ML-r²SCAN gives monoclinic AlLi2PuO5 (space group No. 12) a mean electron effective mass of 8.3 electron masses.